{"compound": "Au solute in Ir at 700 K", "method": "ML-r2SCAN meta-GGA", "grain boundary segregation free energy [eV]": -0.69}